ML estimates:

We ran ML-r2SCAN on amorphous Ge74Y26 oxynitride with 40% N (remark: a learned potential made the glass) and found that its predicted band gap including tail states is 2.87 eV.
When Ga on Si's site in SiO2 [Pca21] (in the growth that favours it most) is calculated with ML-r2SCAN with HSE06 band edges (remark: further charges may be stable), the defect formation energy with EF halfway between the VBM and CBM is 0.76 eV.